Learned estimates of DFT results for real and hypothetical materials:

[ML-r2SCAN] tetragonal ZrPbO₄ (No. 113) (remark: without LO-TO splitting): highest zone-center phonon = 711 cm-1
[ML-PBEsol] monoclinic Mg₂AgKSi₄O₁₀F₂ (No. 12) (remark: without LO-TO splitting): highest zone-center phonon = 1091 cm-1
[ML-r2SCAN+U] monoclinic CoZnF₄ (No. 15) (remark: without LO-TO splitting): highest zone-center phonon = 506 cm-1
[ML-r2SCAN+rVV10] Ag2InGaSe2S2 (C2) (remark: without LO-TO splitting): highest zone-center phonon = 340 cm-1